Machine-learning estimates, not calculations

formula & functional & remark & result \\
\hline
Fm-3m SrF2(110) on R-3m Ba3Nb2O8(01-12) & ML-predicted r²SCAN+rVV10 & - & separation work 0.9 J/m² \\
fcc Cu(100)/cubic Cu$_3$Au(110) interface & ML-predicted r²SCAN+rVV10 & - & separation work 3.5 J/m² \\
Cmcm BaPd(010) on P63/mmc Mo2GaC(10-10) & ML-predicted r²SCAN+rVV10 & - & separation work 1.2 J/m² \\
rhombohedral Al$_4$C$_3$(0001)/rhombohedral TlBiTe$_2$(0001) interface & ML-predicted r²SCAN+rVV10 & - & separation work 0.4 J/m² \\
P63/m Nb3Te4(10-10) on P63/mmc Ti2GaC(0001) & ML-predicted r²SCAN+rVV10 & - & separation work 2.5 J/m² \\
cubic Si(100)/rutile-type CoF$_2$(100) interface & ML-predicted r²SCAN+rVV10 & - & separation work 1.7 J/m² \\
trigonal Tm$_2$O$_2$S(0001)/orthorhombic BaZnOS(010) interface & ML-predicted r²SCAN+rVV10 & - & separation work 0.6 J/m² \\
cubic BaSnO$_3$(100)/tetragonal MgSiAs$_2$(001) interface & ML-predicted r²SCAN+rVV10 & - & separation work 1.7 J/m² \\
cubic TiN(100)/rhombohedral KDyS$_2$(10$\bar{1}$4) interface & ML-predicted r²SCAN+rVV10 & this method failed a lab check: work of separation & separation work 0.7 J/m² \\
A15 W(110)/t-ZrO$_2$(100) interface & ML-predicted r²SCAN+rVV10 & this method failed a lab check: work of separation & separation work 2.6 J/m² \\
tetragonal TiAl(001)/tetragonal Si$_3$Ge(210) [diamond structure (310)] interface & ML-predicted r²SCAN+rVV10 & this method failed a lab check: work of separation & separation work 3.8 J/m² \\
tetragonal Nb$_3$B$_2$(110)/TiO$_2$(110) (P4$_2$/mnm) interface & ML-predicted r²SCAN+rVV10 & this method failed a lab check: work of separation & separation work 2.9 J/m² \\
monoclinic MoO$_2$(10$\bar{1}$)/hexagonal AlN(11$\bar{2}$0) interface & ML-predicted r²SCAN+rVV10 & this method failed a lab check: work of separation & separation work 1.9 J/m² \\
orthorhombic Cu$_2$SnTe$_3$(101)/tetragonal NbPd$_3$(101) interface & ML-predicted r²SCAN+rVV10 & - & separation work 2.9 J/m² \\
CsCl-type YAg(100)/hexagonal InN(10$\bar{1}$0) interface & ML-predicted r²SCAN+rVV10 & this method failed a lab check: work of separation & separation work 3 J/m² \\
Pa-3 PdAs2(111) on R-3c Ga2O3(0001) & ML-predicted r²SCAN+rVV10 & this method failed a lab check: work of separation & separation work 1.2 J/m² \\
cubic Si(111)/α-Li$_2$O(111) interface & ML-predicted r²SCAN+rVV10 & - & separation work 1.1 J/m² \\
cubic PtSn$_2$(111)/hexagonal Zr$_5$Si$_3$(0001) interface & ML-predicted r²SCAN+rVV10 & - & separation work 2.9 J/m² \\
hexagonal Hf$_5$Si$_3$(0001)/cubic Ir(100) interface & ML-predicted r²SCAN+rVV10 & - & separation work 5.5 J/m² \\
Sc(0001)/HfO$_2$(110) (polar orthorhombic hafnia structure) interface & ML-predicted r²SCAN+rVV10 & this method failed a lab check: a work of adhesion's change between two substrates & ideal work of separation (W$_{sep}$) 2.3 J/m² \\
rutile-type RuO$_2$(101)/orthorhombic NiGe(011) interface & ML-predicted r²SCAN+rVV10 & - & separation work 1.5 J/m² \\
hexagonal Mg(10$\bar{1}$1)/orthorhombic PtSi(011) interface & ML-predicted r²SCAN+rVV10 & - & separation work 2.1 J/m² \\
Pnma YScO3(100) on P21/c LaTaO4(100) & ML-predicted r²SCAN+rVV10 & - & separation work 1.5 J/m² \\
Fm-3m Pd(100) on F-43m ZnTe(100) & ML-predicted r²SCAN+rVV10 & this method failed a lab check: work of separation & separation work 2.3 J/m² \\
Ca(111)/Nb$_2$C(0001) (anti-CdI2 structure) interface & ML-predicted r²SCAN+rVV10 & this method has passed no lab check, and failed one on pairs that react & ideal work of separation (W$_{sep}$) 2.3 J/m² \\
Fm-3m Co2MnGa(110) on R-3m PdCoO2(01-12) & ML-predicted r²SCAN+rVV10 & - & separation work 2.8 J/m² \\
P6/mmm LaZn5(0001) on P-3m1 ZrTe2(0001) & ML-predicted r²SCAN+rVV10 & - & separation work 0.9 J/m² \\
hexagonal LaBr$_3$(10$\bar{1}$0)/cubic Li$_2$S(111) interface & ML-predicted r²SCAN+rVV10 & - & separation work 0.2 J/m² \\
B35 CoSn(10$\bar{1}$0)/hexagonal La(0001) interface & ML-predicted r²SCAN+rVV10 & - & separation work 2.9 J/m² \\
orthorhombic BaMgF$_4$(010)/hexagonal InGaO$_3$(11$\bar{2}$0) interface & ML-predicted r²SCAN+rVV10 & - & separation work 0.8 J/m² \\
tetragonal MgSiAs$_2$(001)/tetragonal PrOCl(001) interface & ML-predicted r²SCAN+rVV10 & - & separation work 0.4 J/m² \\
orthorhombic NiGe(001)/Cu3Au-type VIr$_3$(100) interface & ML-predicted r²SCAN+rVV10 & - & separation work 4.1 J/m² \\